Approximate values: calculated results with some random noise added.

The 3D migration barrier obtained with approximate r2SCAN for the sulfur–vacancy pair moving on the nitrogen sublattice in BN (boron nitride) (F-43m, zinc-blende, 2+ charge state) is 7.15 eV.
For the lowest total energy found for defects 3.74 Å apart minus that of the nearest pair in the -1 charge state for F on O's site next to Sr on Hf's site in HfZrO4 (Pc, an ordered alloy), the approximate r2SCAN value is about 0.57 eV.
For a system consisting of an interstitial hydrogen atom (H_i) in β-trisilicon tetranitride (P6_3/m), the approximate HSE06 metastable trap depth Ec − Et (0/−) is about 3.22 eV.
The predicted E_bind (neutral defects, positive means attraction) for a complex of a carbon-on-nitrogen substitution and a magnesium-on-boron substitution (CN–MgB) in h-boron nitride (P6_3/mmc), using approximate HSE06, is about 0.7 eV.
With approximate r2SCAN, the lowest total energy found for defects 4.37 Å apart minus that of the nearest pair in the +2 charge state for O on N's site next to Ti on Al's site in wurtzite AlN (P63mc) is -0.49 eV.
For a complex of a boron-on-silicon substitution and an oxygen-on-nitrogen substitution (BSi–ON) in beta-trisilicon tetranitride, the trap level Et − Ev (0/2−) expected from approximate HSE06 is about 4.71 eV.
For reference, the approximate r2SCAN trap level Et − Ev (0/−) for a complex of a magnesium-on-hafnium substitution and an interstitial copper atom (Mg_Hf–Cu_i) in monoclinic hafnium dioxide is about 2.24 eV.
Evaluating the p-type barrier height for an YSn3/AlGaN2(10-10) stack (remark: this method failed its lab check) with approximate r2SCAN with HSE06 band edges gives about 2.6 eV.
Result for P on Si's site next to S on Si's site in diamond cubic Si (Fd-3m), approximate HSE06 level, E_bind (neutral defects, positive means attraction): about 1.2 eV.
The short answer is that the approximate PBE0 trap level Et − Ev (−/2−) for a complex of a calcium-on-aluminum substitution and a nitrogen vacancy defect (CaAl–VN) in wurtzite aluminium nitride is about 6.28 eV.
The approximate r2SCAN with HSE06 band edges value of the p-type barrier height for a ReB2/SiGe(001) stack (remark: this method failed its lab check) is 0.1 eV.
This section concerns N on C's site next to P on C's site in 4H-SiC (P63mc), whose E_bind (n-type limit, EF = Ec, positive means attraction) in approximate HSE06 is 0.40 eV.
For interstitial vanadium diffusion in InP (indium monophosphide) (F-43m, zinc-blende, 3+ charge state, unpaired electrons: 2) (remark: The program warned of excitonic_instability at the lowest form or on the highest hop, so an electronic state may not be the lowest), the approximate HSE06 3D migration barrier is about 1.55 eV.
What does approximate HSE06 give for the migration energy in the (0 0 1) plane of the tin–vacancy pair moving on the silicon sublattice in SiC (carborundum) (P6_3mc, 4H, neutral charge state, unpaired electrons: 2)? 6.31 eV.
Question: For the tantalum–vacancy pair moving on the ruthenium sublattice in Ru (elemental ruthenium) (P6_3/mmc, hcp), what is the formation energy ΔEf per vacancy in approximate r2SCAN? Answer: 3.02 eV.
For a complex of a sulfur-on-phosphorus substitution and a silicon-on-indium substitution (SP–SiIn) in zinc blende indium monophosphide (F-43m), we find the approximate HSE06 E_bind (S_P^• + Si_In^• + e⁻ → (S_P-Si_In)^•, positive means attraction) to be -0.7 eV.
In the case of Be_Si at the GaP/Si(001) heterointerface (1.69×10¹⁴ per cm²), the energy on the substitutional site in the interior of Si relative to the main interface site from approximate HSE06 is about 1.14 eV.
[approximate r2SCAN] The 3D migration barrier for Al migration by the interstitial mechanism in GaSb (F-43m, zinc-blende, charge +1) is about 2.26 eV.
